Estimated by a model fitted to DFT

Q: What does estimated r2SCAN+rVV10 give for titanium nitride (100)/TbNiSb(100) (remark: this method failed a lab check: work of separation)?
A: The ideal work of separation (W_sep) is 1.56 J/m2.

Task: estimate the estimated r2SCAN+rVV10 result for FeAl3Si2(001)/zinc indium telluride (100) (remark: this method failed a lab check: work of separation).
Answer: ideal work of separation (W_sep) 1.22 J/m2

Q: What does estimated r2SCAN+rVV10 give for R-3m PtTe(0001) on P-3m1 Pr2O2S(0001) (remark: this method failed a lab check: work of separation)?
A: The ideal work of separation (W_sep) is 0.7 J/m2.

Task: estimate the estimated r2SCAN+rVV10 result for TiRe(100)/Ti6O(0001).
Answer: ideal work of separation (W_sep) 5.92 J/m2

Q: What does estimated r2SCAN+rVV10 give for sodium iodide (100)/sodium bromide (100)?
A: The ideal work of separation (W_sep) is 0.17 J/m2.

Q: What does estimated r2SCAN+rVV10 give for CoGa3(001)/silicon(100) (remark: this method failed a lab check: work of separation)?
A: The ideal work of separation (W_sep) is 2.53 J/m2.

Task: estimate the estimated r2SCAN+rVV10 result for nickel monoboride (111)/TcP3(100) (remark: this method failed a lab check: work of separation).
Answer: ideal work of separation (W_sep) 2.22 J/m2

Task: estimate the estimated r2SCAN+rVV10 result for Mg(0001) on Ca-ended CaTiO3(010) (orthorhombic perovskite structure) (remark: this method failed a lab check: a work of adhesion's change between two substrates).
Answer: separation work 0.74 J/m2